Properties predicted by machine learning (not first-principles results)

With ML-r2SCAN+rVV10, we obtain for the (1 0 3) surface of Re₂Se₃S (P1̄, no. 2) a valence band maximum below the vacuum level of 5.32 eV.
With ML-DFT (r2SCAN), we obtain for amorphous In42Ge35W23 oxide (remark: a learned potential made the glass) a DC dielectric constant of 11.5.
Calculations on Fm-3m LiF(100) on R-3c AlF3(11-20) with ML-r2SCAN+rVV10 (remark: this method failed a lab check) yield a work of separation (WoS) of 0.64 J/m².
With ML-r2SCAN+rVV10 with HSE06 band edges, we obtain for a BeO(112̄0) (P6₃mc)/Cu₃VS₄(110) (P4̄3m) heterostructure a band offset VBM(film) − VBM(substrate) of -3.54 eV.
Calculations on a Bi(0001) coating on LaAlO₃(101̄0) with ML-r2SCAN+rVV10 (remark: this method failed a lab check) yield an interfacial cleavage energy of 0.35 J/m².
Calculations on SnS(100) (Pnma) contacted by NdSe(100) (Fm3̄m) with ML-r2SCAN+rVV10 with HSE06 band edges (remark: this method failed a lab check; 4f levels left out) yield a Φ_Bn of -0.10 eV.
Calculations on Al(111)/SnSe₂ monolayer with ML-r2SCAN+rVV10 with HSE06 band edges (remark: this method failed a lab check) yield a Φ_Bn of 0.43 eV.
Calculations on TaN(100)/SnS₂ monolayer with ML-r2SCAN+rVV10 yield a rigid work of separation of 4.62 J/m².
Calculations on Hf₂Ta₃TiMo₁₄ (P4̄m2, no. 115) with ML-DFT (r2SCAN) yield a ρ(300 K) of 8.3 μΩ·cm.
With ML-G0W0 with spin-orbit coupling, we obtain for Cs₂PdAuSe₆ (P2₁, no. 4) a predicted bandgap energy of 1.58 eV.
Calculations on WMo3S8 (P-6m2) with ML-GW (G0W0 from r2SCAN) yield a predicted bandgap energy of 1.31 eV.
Calculations on Fe_Ta in Ag₇TaS₆ (Pc, no. 7) with ML-r2SCAN with HSE06 band edges (remark: further charges may be stable) yield a (0/+) charge transition level above the VBM of 0.36 eV.
With ML-r2SCAN+rVV10 with HSE06 band edges, we obtain for Fm-3m BaO(100) on I-42d AgAlTe2(110) a band offset VBM(film) − VBM(substrate) of -0.81 eV.
Calculations on CaAuSeI (Pmc2₁, no. 26) with ML-HSEsol (remark: without LO-TO splitting) yield a highest Γ-point phonon frequency of 255 1/cm.
Calculations on NiSi₂(111)/WSSe monolayer (Se side down) with ML-r2SCAN+rVV10 yield a rigid work of separation of 0.36 J/m².
Calculations on amorphous silicon aluminum tantalum oxide (Al/(Si+Al+Ta) = 0.31, Ta/(Si+Al+Ta) = 0.1) with ML-DFT (r2SCAN) (remark: a learned potential made the glass) yield a form. energy of -2.96 eV atom⁻¹.
With ML-DFT (r2SCAN), we obtain for KLiBeH₄ (Pnma, no. 62) a predicted bandgap energy of 5.18 eV.
Calculations on Zn₁₁S₁₀I₂ (P4̄m2, no. 115) with ML-hybrid DFT (HSE06) yield a predicted bandgap energy of 2.85 eV.
With ML-DFT (r2SCAN), we obtain for the (0 0 1) surface of Ti₂Pt₃Cu₂ (C2/m, no. 12) a ΔE_OOH* (r2SCAN) of 3.05 eV.
With ML-HSE06 + spin-orbit coupling, we obtain for the junction between InₓAl₁₋ₓP (x = 0.25) and Si₀.₇₈₁₂₅Ge₀.₁₅₆₂₅Sn₀.₀₆₂₅ grown on Ge(110) (remark: this method failed a lab check) a band offset VBM(first layer) − VBM(second layer) of -0.93 eV.
Calculations on SrSe(100) (Fm3̄m) contacted by NbO(110) (Pm3̄m) with ML-r2SCAN+rVV10 with HSE06 band edges (remark: this method failed a lab check) yield a Φ_Bn of 0.40 eV.
With ML-r2SCAN+rVV10, we obtain for KF(100) (Fm3̄m)/Y₂BiO₂(001) (I4/mmm) (remark: this method failed a lab check) a work of separation (WoS) of 0.78 J/m².
With ML-DFT (r2SCAN), we obtain for the (1 1 0) surface of Ta₃O (Cmcm, no. 63) an E_vac − E_F of 4.04 eV.
With ML-r2SCAN with HSE06 band edges, we obtain for Er₅Ga₃/In₂AsP(001) (remark: this method failed a lab check; 4f levels left out) a Φ_Bn of -0.30 eV.
With ML-DFT (r2SCAN), we obtain for HfPd₂In (C2/m, no. 12) a predicted bandgap energy of 0.00 eV.
With ML-DFT (r2SCAN), we obtain for La3Zn6AsP2Pd3 (R3m) a predicted bandgap energy of 0.00 eV.
Calculations on Ba₂RuN₄ (Pnma, no. 62) with ML-r2SCAN+rVV10 yield a hole effective mass of 4.4 m_e.
With ML-r2SCAN on a learned potential's paths, we obtain for migration of the oxygen vacancy in V₂O₅ (C2/m, no. 12) (ion charge: -2, path: the easiest) a diffusion energy barrier of 0.69 eV.
With ML-r2SCAN+rVV10, we obtain for Zn(XeF₂)(ScF₄)₂ (P2₁/c, no. 14) a hole effective mass of 9.5 m_e.
Calculations on MgInAlS₄ (P4₁22, no. 91) with ML-hybrid DFT (HSE06) yield a predicted bandgap energy of 2.77 eV.
Calculations on RbLi₂SbS₄ (I4̄2m, no. 121) with ML-r2SCAN+rVV10 yield a hole effective mass of 1.88 m_e.
With ML-DFT (r2SCAN), we obtain for Sr5IrV4 (P4/mmm) a shear modulus G of 15.6 GPa.